Output of a DFT surrogate for possibly hypothetical materials (not calculations)

P63/mmc Ho(0001)/F-43m CdTe(110) interface
functional: ML-r2SCAN+rVV10
remark: this method failed a lab check
work of separation W_sep: 1.78 J m⁻²